Estimates for ideal, clean interfaces

{"formula": "Im-3m Mo(100)/Fm-3m CsH(100)", "xc": "estimated r2SCAN+rVV10", "remark": "this method failed a lab check: work of separation", "work per unit area to separate the interface into two free surfaces [J m-2]": 1.15}
{"formula": "P4/mmm MnAl(201)/Fm-3m Co(111)", "xc": "estimated r2SCAN+rVV10", "work per unit area to separate the interface into two free surfaces [J m-2]": 3.79}
{"formula": "Immm CsO(011) on I41/amd ScPO4(110)", "xc": "estimated r2SCAN+rVV10", "work per unit area to separate the interface into two free surfaces [J m-2]": 0.43}
{"formula": "Sn(100) on YAlO3(001)", "xc": "estimated r2SCAN+rVV10", "remark": "this method failed a lab check: a work of adhesion's change between two substrates", "reversible work per unit area to separate the interface into two free surfaces [J m-2]": 0.6}
{"formula": "P213 RhSi(111) on P63/mmc Pt2Si3(0001)", "xc": "estimated r2SCAN+rVV10", "work per unit area to separate the interface into two free surfaces [J m-2]": 3.76}
{"formula": "Cmcm LaRh(001)/P4_2/mnm MgH2(110)", "xc": "estimated r2SCAN+rVV10", "remark": "this method failed a lab check: work of separation", "work per unit area to separate the interface into two free surfaces [J m-2]": 1.39}
{"formula": "Pm-3m Ti3InN(110)/Fm-3m SrF2(110)", "xc": "estimated r2SCAN+rVV10", "remark": "this method failed a lab check: work of separation", "work per unit area to separate the interface into two free surfaces [J m-2]": 1.69}
{"formula": "Pm-3m NbRh3(111) on R-3 In6WO12(0001)", "xc": "estimated r2SCAN+rVV10", "remark": "this method failed a lab check: work of separation", "work per unit area to separate the interface into two free surfaces [J m-2]": 1.93}
{"formula": "P212121 GeF2(100) on R-3m RbTmO2(10-14)", "xc": "estimated r2SCAN+rVV10", "work per unit area to separate the interface into two free surfaces [J m-2]": 0.95}
{"formula": "Fm-3m Co2FeGa(100)/P4_2/mnm TaO2(110)", "xc": "estimated r2SCAN+rVV10", "work per unit area to separate the interface into two free surfaces [J m-2]": 2.08}
{"formula": "Fm-3m ZrN(100)/Pnma Ca3SiO(100)", "xc": "estimated r2SCAN+rVV10", "remark": "this method failed a lab check: work of separation", "work per unit area to separate the interface into two free surfaces [J m-2]": 0.85}
{"formula": "F-43m GaP(100)/I4/mmm Sr4As2O(001)", "xc": "estimated r2SCAN+rVV10", "work per unit area to separate the interface into two free surfaces [J m-2]": 1.2}
{"formula": "Pmmn Cu3Sn(100)/I4/mmm TiGa3(101)", "xc": "estimated r2SCAN+rVV10", "work per unit area to separate the interface into two free surfaces [J m-2]": 2.52}
{"formula": "Fm-3m Xe(110)/P-3m1 Li2CeP2(10-11)", "xc": "estimated r2SCAN+rVV10", "work per unit area to separate the interface into two free surfaces [J m-2]": 0.16}
{"formula": "Pnma Nb2C(100) on Imm2 SrSi6N8(100)", "xc": "estimated r2SCAN+rVV10", "remark": "this method failed a lab check: work of separation", "work per unit area to separate the interface into two free surfaces [J m-2]": 3.75}
{"formula": "Na(110) on NbSi2(11−21)", "xc": "estimated r2SCAN+rVV10", "remark": "this method has passed no lab check, and failed one on pairs that react", "reversible work per unit area to separate the interface into two free surfaces [J m-2]": 1.31}
{"formula": "Fm-3m Au(110)/P2_1/m Bi2In4S9(001)", "xc": "estimated r2SCAN+rVV10", "remark": "this method failed a lab check: work of separation", "work per unit area to separate the interface into two free surfaces [J m-2]": 1.1}
{"formula": "I4/mmm MoSi2(110)/R-3m RbSmO2(10-14)", "xc": "estimated r2SCAN+rVV10", "remark": "this method failed a lab check: work of separation", "work per unit area to separate the interface into two free surfaces [J m-2]": 0.96}
{"formula": "Fe(110) on MoO3(100)", "xc": "estimated r2SCAN+rVV10", "remark": "this method failed a lab check: a work of adhesion's change between two substrates", "reversible work per unit area to separate the interface into two free surfaces [J m-2]": 1.68}
{"formula": "I4/mcm Ta5Si3(110) on Pmn21 Ag3PS4(010)", "xc": "estimated r2SCAN+rVV10", "remark": "this method failed a lab check: work of separation", "work per unit area to separate the interface into two free surfaces [J m-2]": 2.87}
{"formula": "Pm-3m NdCd(111)/Pm-3m TbHg(110)", "xc": "estimated r2SCAN+rVV10", "work per unit area to separate the interface into two free surfaces [J m-2]": 2.24}
{"formula": "P-6m2 WC(11-20)/Cmcm VB(010)", "xc": "estimated r2SCAN+rVV10", "work per unit area to separate the interface into two free surfaces [J m-2]": 5.75}
{"formula": "C222_1 Y3TaO7(100)/Pnma GeS(001)", "xc": "estimated r2SCAN+rVV10", "work per unit area to separate the interface into two free surfaces [J m-2]": 1.19}
{"formula": "Fm-3m Cu(110)/Im-3m W(111)", "xc": "estimated r2SCAN+rVV10", "work per unit area to separate the interface into two free surfaces [J m-2]": 4.16}
{"formula": "P6222 NbSi2(10-11) on Pm-3n V3Si(100)", "xc": "estimated r2SCAN+rVV10", "work per unit area to separate the interface into two free surfaces [J m-2]": 4.32}
{"formula": "R3m MoS2(0001)/P-3m1 ZrS2(0001)", "xc": "estimated r2SCAN+rVV10", "work per unit area to separate the interface into two free surfaces [J m-2]": 0.28}
{"formula": "Pm-3m ZrRh3(110)/Pnma LaCrO3(001)", "xc": "estimated r2SCAN+rVV10", "remark": "this method failed a lab check: work of separation", "work per unit area to separate the interface into two free surfaces [J m-2]": 2.46}
{"formula": "P6_3/mmc Tl(10-10)/Pmc2_1 InGaN2(010) [wurtzite (10-10)]", "xc": "estimated r2SCAN+rVV10", "remark": "this method failed a lab check: work of separation", "work per unit area to separate the interface into two free surfaces [J m-2]": 1.38}
{"formula": "P6_3/mmc WS2(0001)/P-4m2 Si3Ge(210) [diamond structure (310)]", "xc": "estimated r2SCAN+rVV10", "work per unit area to separate the interface into two free surfaces [J m-2]": 0.45}
{"formula": "P6/mmm LaZn5(11-21) on Cmmm Ta5B6(010)", "xc": "estimated r2SCAN+rVV10", "work per unit area to separate the interface into two free surfaces [J m-2]": 3.53}
{"formula": "Cmcm ScGe(111)/Pnma LaCrO3(100)", "xc": "estimated r2SCAN+rVV10", "remark": "this method failed a lab check: work of separation", "work per unit area to separate the interface into two free surfaces [J m-2]": 2.13}
{"formula": "P6_3/mmc Re(10-11)/Fm-3m ScS(100)", "xc": "estimated r2SCAN+rVV10", "work per unit area to separate the interface into two free surfaces [J m-2]": 2.35}